# Neural-network predictions for materials that may not exist

We ran ML-DFT (r2SCAN) on Cu4As in I4/m and found that its maximum ρλ over the transport axes is 12.5 ×10⁻¹⁶ Ω m².
When Ba4Ag3Al in Pmm2 is calculated with ML-DFT (r2SCAN), the imaginary part of the dielectric constant due to interband transitions at 1 eV is 27.8.
When a neutral Si vacancy (V_Si) in cubic Rh3YSi in Pm-3m, #221 is calculated with ML-DFT (r2SCAN), the net magnetic moment of the vacancy supercell relative to the pristine supercell is -0.001 μ_B.
We ran ML-hybrid DFT (HSE06) on triclinic Al2SrSiS6 in P1, #1 and found that its electronic contribution to the polarizability is 29.3 Å³ per formula unit.
When AgInO2 (11-20) with an Ir3Si4 (100) overlayer, lattice match 2 is calculated with ML-r²SCAN+rVV10, the shortest interatomic distance across the interface is 1.62 Å.
When the CrSi/Si (100) interface, with interfacial B is calculated with ML-r²SCAN with HSE06 band edges (remark: this method failed a lab check), the hole injection barrier is 0.42 eV.
We ran ML-DFT (r2SCAN) on tetragonal Ba2AgAs3Pt4 in P-4m2, #115 and found that its volume-specific absorption cross-section σ_abs/V of a small sphere in H₂O (400–700 nm) is 19.3 μm²/μm³.
We ran ML-r²SCAN shifted to the HSE06 gap + spin-orbit coupling on monoclinic BaBiO4B in P21/c, #14 and found that its refractive index at 589 nm is 2.05.
When monoclinic YBaF5 in C2/c, #15 is calculated with ML-DFT (r2SCAN), the intensity of the strongest infrared line is 392 km/mol.
We ran ML-GW (G0W0 from r²SCAN) on Mg2GeSiN4 in Pmn21 and found that its predicted band gap in the presence of spin-orbit coupling is 4.61 eV.
When orthorhombic OsBa2H6 in Pmc21, #26 is calculated with ML-DFT (r2SCAN), the lattice vibrational free energy at 298 K is 105 meV per atom.
When tetragonal Al2Zn2Mg in I4/mmm, #139 is calculated with ML-DFT (r2SCAN), the bulk modulus B is 72 GPa.
When cubic Ga12InPd4 in Im-3m, #229 is calculated with ML-DFT (r2SCAN), the imaginary part of the dielectric constant due to interband transitions at 1 eV is 63.
We ran ML-r²SCAN+rVV10 shifted to the HSE06 gap on TlYOS in P63mc and found that its ideal solar cell efficiency for a 0.5 μm thick absorber with direct absorption only is 3.2 %.
When orthorhombic PdAg2F5 in Cmcm, #63 is calculated with ML-r²SCAN+rVV10, the square root of the mean-square Fermi velocity is 4.66 ×10⁵ m/s.
We ran ML-DFT (r2SCAN) on monoclinic Ag3Y4 in C2/m, #12 and found that its largest principal plasma frequency is 3.03 eV.
We ran ML-DFT (r2SCAN) on triclinic RuMoGa3Mn3O12 in P1, #1 and found that its D_calc is 5.83 g/cm3.
We ran ML-DFT (r2SCAN) on orthorhombic Zn6HfSc in Amm2, #38 and found that its elastic stiffness C44 is 41.8 GPa.
We ran ML-DFT (r2SCAN) on monoclinic Bi4Zn2Ca5BaO16 in P21, #4 and found that its refractive index anisotropy (Δn) is 0.088.
We ran ML-DFT (r2SCAN) on a neutral N vacancy (V_N) in triclinic Au3Nb8N4 in P-1, #2 (N-rich) and found that its change in total magnetic moment is 0.01 μ_B.
We ran ML-DFT (r2SCAN) on orthorhombic Ca2OS in Pmmn, #59 (at 300 K) and found that its frequency at 50% cumulative lattice thermal conductivity is 97 cm⁻¹.
When rhombohedral Mn4Te2As3 in R3, #146 is calculated with ML-DFT (r2SCAN), the reflectance (λ = 450 nm) is 44.5 %.
When tetragonal CdSrF4 in I41/a, #88 is calculated with ML-r²SCAN shifted to the HSE06 gap, the refractive-index anisotropy at 589 nm is 0.0038.
When tetragonal Pd5ScTe in P4/mmm, #123 is calculated with ML-DFT (r2SCAN), the Debye characteristic temperature is 270 K.